Rough figures, taken from calculations and perturbed at random

formula	symmetry	case	functional	remark	result
baddeleyite-type HfO2	-	substitutional carbon on the oxygen site neighboring substitutional sulfur on the oxygen site	approximate HSE06 hybrid DFT	a level of C_O–S_O may be missing	binding energy (positive if they attract) (C_O(0) + S_O(0) → C_O–S_O(0)) 1.74 eV
rutile (TiO2)	-	substitutional magnesium on the titanium site neighboring a vacancy on the oxygen sublattice	approximate HSE06 hybrid DFT	sensitive to the host's soft mode; the host may rearrange around Mg_Ti–v_O(+2)	binding energy (positive if they attract) (Mg_Ti(0) + v_O(+2) → Mg_Ti–v_O(+2)) 0.29 eV
cubic GaAs	-	substitutional tin on the gallium site neighboring a vacancy on the arsenic sublattice	approximate HSE06 hybrid DFT	Sn_Ga–v_As can rearrange into a lower defect; v_As can rearrange into a lower defect	binding energy (positive if they attract) (Sn_Ga(+1) + v_As(-1) → Sn_Ga–v_As(0)) 0.94 eV
CaF2	Fm-3m	substitutional lanthanum on the calcium site neighboring substitutional sodium on the calcium site	approximate HSE06 hybrid DFT	the host may rearrange around La_Ca–Na_Ca(-2)	transition level above valence band (-1/-2) 8.66 eV
zinc-blende BAs	F-43m	germanium diffusing interstitially, neutral	approximate r2SCAN meta-GGA	-	migration barrier (in all three dimensions) 2.37 eV
sapphire (Al2O3)	-	substitutional carbon on the oxygen site neighboring substitutional titanium on the aluminum site	approximate HSE06 hybrid DFT	C_O–Ti_Al(-3) has rearranged away from the named sites	binding energy (positive if they attract) (C_O(-2) + Ti_Al(-1) → C_O–Ti_Al(-3)) -0.84 eV
ZB InP	-	substitutional nitrogen on the phosphorus site neighboring hydrogen in an interstitial position	approximate HSE06 hybrid DFT	-	binding energy (positive if they attract) (Fermi level at mid-gap) 1.25 eV
rhombohedral LaAlO3	R-3c	Sr on La's site next to a vacancy of Al	approximate HSE06 hybrid DFT	the host may rearrange around Sr_La–v_Al(+1); a lower state of Sr_La–v_Al(+1) may be missing; the host may rearrange around v_Al(+2); a lower state of v_Al(+2) may be missing	binding energy (positive if they attract) (Fermi level at the valence band's top) 1.22 eV